Properties predicted by machine learning for materials that may not exist:

Cr2LiO8Pa (I-4m2, #119)
functional: ML-r2SCAN
mean linear thermal expansion at 300 K: 7.3 ppm/K

(10-1) Mg3Rb2Te4 surface (Pm, #6)
functional: an ML model of the study of adsorption in HSE06+D4 (starting from r2SCAN+rVV10's structures)
adsorption energy of S by HSE06+D4: 0.02 eV

a-HfO2 with a crystalline NbAlN2 metal gate
functional: ML-r2SCAN
remark: a learned potential made the glass; this method failed a lab check
effective work function: 3.92 eV

Np2CoMnO8 (Cmmm)
functional: ML-r2SCAN+U
predicted band gap: 0.57 eV

In9Ir2Sr (P63mc, #186)
functional: ML-r2SCAN
shear modulus: 34.2 GPa

Au2OTe (Cm, #8)
functional: ML-r2SCAN+rVV10
predicted band gap: 0.00 eV

Ca2Pt7GaB3 (I-4m2), (114) surface
functional: ML-r2SCAN
work function: 4.40 eV

BaPt3S6 (Cmmm, #65), neutral missing platinum atom, Pt-rich
functional: ML-r2SCAN
formation energy: 2.02 eV

Zn(10-10)/1L TiS3 contact
functional: ML-r2SCAN+rVV10 with HSE06 band edges
remark: this method failed a lab check
electron barrier: 0.21 eV

Al8O24TeW3 (P-3m1, #164), neutral missing tellurium atom, Te-rich
functional: ML-r2SCAN+U
formation energy: 10.56 eV

Ag(111) coating on CaTiO3(001)
functional: ML-r2SCAN+rVV10 with HSE06 band edges
electron barrier: 0.37 eV

Tl3CrF6 (P21/c)
functional: ML-r2SCAN+U+rVV10
remark: without LO-TO splitting
highest zone-center phonon frequency: 526 cm-1

AlK2MoO7PS (P-1, #2)
functional: ML-HSE06
electronic permittivity: 2.56

Ca2CuMoO6 (P21/c, #14)
functional: ML-r2SCAN+U
predicted band gap: 1.62 eV

B2CoFe4Pt (I4/mcm, #140)
functional: ML-r2SCAN
plasma frequency: 3.99 eV

Mg(0001) coating on La2O3(0001)
functional: ML-r2SCAN+rVV10
remark: this method failed a lab check
work of separation: 0.72 J/m²

K0.5Ag0.5Nb0.75Sb0.25O3/NaSbO3 heterojunction on a (001) KTaO3 substrate
functional: an ML model of a dielectric-dependent hybrid+SOC
remark: this method failed a lab check
hole barrier from the first layer into the second: 0.66 eV

Th3N4 (P-4m2), (001) surface, from the bulk band edges
functional: ML-HSE06
ionization energy: 3.90 eV

ordered Ba1.75Sr0.25Lu4CuPtO10 (C2/m, #12)
functional: ML-r2SCAN+U
bulk modulus: 142 GPa

Hf3MgV3 (Fd-3m, #227)
functional: ML-r2SCAN
mean linear thermal expansion at 300 K: 8.9 ppm/K

(101) potassium monophosphide surface (P212121, #19)
functional: ML-r2SCAN+rVV10
ionization energy: 1.84 eV

amorphous Ge43Sb18As39
functional: ML-r2SCAN+D3
remark: a learned potential made the glass
formation energy: -0.01 eV/atom

RbSmSe2(10-14) (R-3m)/Ta2O5(100) (C2/c) interface
functional: ML-r2SCAN+rVV10 with HSE06 band edges
remark: 4f levels left out
valence offset (film less substrate): 3.23 eV

Pd(111)/1L WSi2N4 contact
functional: ML-r2SCAN+rVV10 with HSE06 band edges
remark: this method failed a lab check
electron barrier: 1.34 eV